ML-r²SCAN gives VCaO3F [C2/m, No. 12] a shear modulus of 29.9 GPa.

ML-HSE06 predicts that an O interstitial in BiAgOSe [Pca21, No. 29] (remark: further charges may be stable) has a transition level above valence band (0/-1) of 0.54 eV.

ML-r²SCAN predicts that ZrTaBW2 [I4/mmm, No. 139] has a shear modulus of 108 GPa.

ML-r²SCAN+rVV10 gives Sn2NaI5(010) [Cmcm, No. 63] a surface energy of 0.14 J/m2.

ML-HSE06 predicts that Ga3RaBa3O8F9 [P-1, No. 2] has a predicted band gap of 5.19 eV.

ML-r²SCAN+rVV10 gives P63mc CdSe(11-20) on R-3c TeO3(01-12) (remark: this method failed a lab check) a work of separation of 1.31 J/m².

ML-HSE06 predicts that samarium scandate(111) [Ibca, No. 73] (from the bulk band edges) (remark: 4f levels left out) has an ionization potential of 6.74 eV.

ML-r²SCAN gives the interface between Ti3Pt and amorphous Al2O3 (remark: a learned potential made the glass) a unrelaxed work of separation of 3.38 J/m².

ML-r²SCAN with HSE06 band edges predicts that a Zr antisite on the Sr site in Zr2Sr3O7 [Cmcm, No. 63] (growth conditions most conducive to defect formation) (remark: further charges may be stable) has a formation energy with Fermi level in mid gap of -1.93 eV.

ML-HSE06 gives Te12H10Li2O6 [P21/c, No. 14] a predicted band gap of 1.06 eV.

ML-r²SCAN+rVV10 with HSE06 band edges predicts that a SnS (100)/RbGeI3 (110) heterostructure has a valence offset (film less substrate) of 0.03 eV.

ML-r²SCAN+rVV10 predicts that SnGeAs glass (atomic ratio Sn:Ge:As = 14:35:51) (remark: a learned potential made the glass) has a density of 5.40 g/cm³.

ML-r²SCAN+rVV10 gives vanthoffite Na6FeS4O16 a hole mass of 37 m_e.

ML-r²SCAN+rVV10 gives CoSrSi [P4/nmm, No. 129] a predicted band gap of 0.00 eV.

ML-r²SCAN predicts that InSe2H [Pna21, No. 33] has an electron effective mass of 0.224 m_e.

ML-r²SCAN gives the V–Li antisite pair in InZn5V9Ti2Li2 [Cm, No. 8] (charge: 0) an energy to exchange two nearby atoms of 0.51 eV.

ML-r²SCAN predicts that Te–Si–O glass (24.3 at.% Te, 9 at.% Si and 66.7 at.% O) (remark: a learned potential made the glass) has a static dielectric constant of 15.6.

ML-r²SCAN with HSE06's shift predicts that Zn–Pb–Ti–O glass (34.6 at.% Zn, 7.6 at.% Pb, 5.2 at.% Ti and 52.6 at.% O) (remark: a learned potential made the glass; this method failed a lab check) has a predicted Tauc gap of 2.88 eV.

ML-r²SCAN on a learned potential's paths gives Sn_i migration in SnNiAs [P21/c, No. 14] (path: the easiest) a migration barrier of 0.38 eV.

ML-r²SCAN gives NbTiLaO6(010) [Pna21, No. 33] an ionization potential of 6.81 eV.

ML-r²SCAN gives OsRe2Si3 [P3, No. 143] a plasma energy in r2SCAN of 2.19 eV.

ML-r²SCAN+rVV10 gives Rb4K2Br3F3 [P21, No. 4] an electron effective mass of 0.46 m_e.

ML-r²SCAN+rVV10 predicts that Na2O (111) (antifluorite type) with an Ir (111) overlayer (remark: this method failed a lab check) has a work of separation of 0.74 J/m².

ML-r²SCAN with HSE06 band edges gives a Li atom occupying a Mn lattice site in MnCa5N5 [Pbcm, No. 57] (growth conditions most conducive to defect formation) (remark: further charges may be stable) a formation energy with Fermi level in mid gap of 2.43 eV.

ML-r²SCAN with HSE06 band edges predicts that F on O's site in Sc2Si4O11 [P63/m] (remark: further charges may be stable) has a transition level above valence band (+1/0) of 5.02 eV.

ML-r²SCAN+rVV10 predicts that HgRb2SiSe4 [I-42m, No. 121] has a shear modulus of 13.6 GPa.

ML-r²SCAN predicts that S in Cu at 900 K has a free energy of segregation to grain boundaries of -0.93 eV.

ML-r²SCAN+rVV10 gives monolayer MoTe2 on MoSi2(110) a unrelaxed work of separation of 0.92 J/m².

ML-r²SCAN with HSE06's shift gives Te–Ta–Ge–O glass (16 at.% Te, 11.6 at.% Ta, 3.8 at.% Ge and 68.6 at.% O) (remark: a learned potential made the glass; this method failed a lab check) a predicted Tauc gap of 3.94 eV.

ML-r²SCAN+rVV10 gives LaInO3 (001) grown on monoclinic Al2O3 (100) (remark: this method failed a lab check) a work of separation of 1.31 J/m².

ML-r²SCAN predicts that the interface between Pt3Y and amorphous ZrO2 (remark: a learned potential made the glass; this method failed a lab check) has an effective work function of 4.41 eV.

ML-r²SCAN gives Pt2Hf2Mg [P4/mbm, No. 127] a resistivity at 300 K of 37.5 μΩ cm.